Task: estimate the ML-DFT (r2SCAN) result for rhombohedral NdAu3Ru7 (space group R-3c, #167).
Answer: bulk modulus 199 GPa